Estimated by a model fitted to DFT

[surrogate r²SCAN+rVV10] CaAgAs (101̄0) on top of Bi₂Se₃ (0001): work of separation = 0.72 J/m²
[surrogate r²SCAN+rVV10] XeF₄ (102̄) on top of NaLuS₂ (101̄4): work of separation = 0.77 J/m²
[surrogate r²SCAN+rVV10] Pt₂Si (100) on top of BiTi₈O₇ (010): work of separation = 2.6 J/m²
[surrogate r²SCAN+rVV10] Rh (100) on top of Ti₅Si₄ (001): work of separation = 5.37 J/m²
[surrogate r²SCAN+rVV10] Pm-3m YbIn(110) on Fm-3m PbF2(111) (remark: this method failed a lab check: work of separation): work of separation = 1.16 J/m²
[surrogate r²SCAN+rVV10] LiZn (111) on top of tetragonal MoO₂ (101): work of separation = 2.05 J/m²
[surrogate r²SCAN+rVV10] Co₂B (101) on top of Ni₃B (001): work of separation = 5.3 J/m²
[surrogate r²SCAN+rVV10] I-42d CuGaS2(101) on Fm-3m SrO(100): work of separation = 0.56 J/m²
[surrogate r²SCAN+rVV10] Ca₂Nb₂O₇ (110) on top of LiCl (100): work of separation = 0.54 J/m²
[surrogate r²SCAN+rVV10] Be (101̄0) on top of NbRu (101): work of separation = 4.95 J/m²
[surrogate r²SCAN+rVV10] TiAl (110) on top of AuSn (101̄0): work of separation = 2.25 J/m²
[surrogate r²SCAN+rVV10] P63/mmc Be(0001) on C2/m Pt3Si(11-1): work of separation = 3.57 J/m²
[surrogate r²SCAN+rVV10] Ru₂B₃ (101̄1) on top of AlB₂ (0001): work of separation = 4.03 J/m²
[surrogate r²SCAN+rVV10] Ag(111) on Sn-ended Zr2SnC(0001) (211 MAX structure) (remark: this method has passed no lab check, and failed one on pairs that react): work of separation = 1.97 J/m²
[surrogate r²SCAN+rVV10] Re (0001) on top of HfSiO₄ (100) (zircon type) (remark: this method failed a lab check: a work of adhesion's change between two substrates): work of separation = 0.95 J/m²
[surrogate r²SCAN+rVV10] Fm-3m LaMg3(110) on Ia-3 Y2O3(110) (remark: this method failed a lab check: work of separation): work of separation = 1.33 J/m²
[surrogate r²SCAN+rVV10] Fddd Sc2S3(001) on Pnma GdGaO3(100): work of separation = 1.42 J/m²
[surrogate r²SCAN+rVV10] Cu(111) on ScPO4(100) (zircon structure) (remark: this method failed a lab check: a work of adhesion's change between two substrates): work of separation = 0.66 J/m²
[surrogate r²SCAN+rVV10] Pd (111) on top of Bi₂Se₃ (0001) (remark: this method failed a lab check: work of separation): work of separation = 1.41 J/m²
[surrogate r²SCAN+rVV10] F-43m GaAs(111)B on P-3m1 Nd2O2S(0001): work of separation = 1.01 J/m²
[surrogate r²SCAN+rVV10] LaS (100) on top of Al₅C₃N (0001) (remark: this method failed a lab check: work of separation): work of separation = 0.83 J/m²
[surrogate r²SCAN+rVV10] P4/nmm WO3(001) on R-3 BaSnF6(10-10): work of separation = 0.33 J/m²
[surrogate r²SCAN+rVV10] MnPd (110) on top of BaCl₂ (001) (remark: this method failed a lab check: work of separation): work of separation = 0.59 J/m²
[surrogate r²SCAN+rVV10] P4/nmm TaMoN(001) on R-3m RbPrSe2(0001) (remark: this method failed a lab check: work of separation): work of separation = 0.33 J/m²
[surrogate r²SCAN+rVV10] Ni₃Se₂ (101̄1) on top of Al (111): work of separation = 1.46 J/m²
[surrogate r²SCAN+rVV10] CdGeAs₂ (100) on top of ZnIn₂Se₄ (100): work of separation = 0.85 J/m²
[surrogate r²SCAN+rVV10] P63/mmc Hf(0001) on P63/mmc Zn(0001): work of separation = 2.92 J/m²
[surrogate r²SCAN+rVV10] CaMg₂Bi₂ (0001) on top of ScN (100): work of separation = 0.85 J/m²
[surrogate r²SCAN+rVV10] V₂GaC (0001) on top of SrHCl (001) (remark: this method failed a lab check: work of separation): work of separation = 0.77 J/m²
[surrogate r²SCAN+rVV10] FeSi (110) on top of AgAlTe₂ (101): work of separation = 1.42 J/m²
[surrogate r²SCAN+rVV10] Cd (101̄0) on top of GaP (110) (remark: this method failed a lab check: work of separation): work of separation = 0.85 J/m²
[surrogate r²SCAN+rVV10] SmRh (111) on top of Pt (111): work of separation = 3.91 J/m²